Estimated by a model fitted to DFT

Crystal  System  Theory  Remark  Result
4H-SiC  complex of an interstitial O atom and the Te-on-Si substitution at nearest-neighbour separation  ML-estimated HSE06  -  binding energy evaluated at the conduction band's bottom 0.82 eV
monoclinic HfO2  Al occupying one Hf site in the first coordination shell of Ni occupying one Hf site  ML-estimated HSE06  shallow levels aren't counted  charge transition level (-2/-3) below the conduction band minimum 3.7 eV